Surrogate-model predictions

When Ni$_2$Si (100) on a Be (10$\bar{1}$1) substrate is calculated with surrogate r2SCAN+rVV10, the work of separation per unit area is 3.81 J/m^2.
When Fm-3m Co(111) on I4/mmm TiAl3(101) is calculated with surrogate r2SCAN+rVV10, the work of separation per unit area is 3.62 J/m^2.